Throughout this document, values are a machine-learned model's estimates of what the named functional would produce, not calculations or measurements. Some random noise has been added.

For a vacancy whose nearest neighbours include one Se and one C in germanium, the total binding energy (neutral cluster relative to all its separate neutral parts, positive if bound) at the estimated HSE06 level of theory is about 2.6 eV.
If estimated r2SCAN is used for the interface between Ag(001) and ζ-Fe2N-type W2C(111) containing 4.1e14 O atoms per square centimetre (remark: not checked against measurements), the resulting impurity-modified work of separation is 0.92 J/m2.
Estimated r2SCAN | VGe2 (CrSi2 type) on SiGe(001) with the Co interstitial at the interface (remark: an idealized interface) | segregation energy | -2.4 eV
Estimated HSE06 puts the pair binding energy for F on the As sublattice paired with one H atom in an interstitial position at nearest-neighbour distance in zinc-blende BAs (remark: all defects neutral) at 2.9 eV.
The table lists the estimated r2SCAN interfacial work of separation (both surfaces relaxed, impurity retained by the one that binds it more strongly) for the Pb(111)/molybdenum disilicide-type MoSi2(001) stack with 13.7 N atoms per square nanometre between the layers (remark: not checked against measurements) as 0.45 J/m2.
Within the estimated r2SCAN+rVV10 approximation, the relaxed interfacial work of separation for the interface between TiN(001) and Ta3N5(110) (pseudobrookite structure) containing an amount of Si equivalent to 0.15 ML (remark: this method failed its lab check) takes the value 0.7 J/m2.
Estimated HSE06 predicts the neutral-state binding energy for the nearest-neighbour configuration of Si occupying one Te site and the P_Te substitutional defect in zinc-blende ZnTe to be about 0.31 eV.
Entry for a complex of H on the S sublattice and interstitial Cu at nearest-neighbour separation in WS2 (P63/mmc): estimated HSE06 binding energy (neutral pair relative to its separate neutral parts, positive if bound) = 1.5 eV.
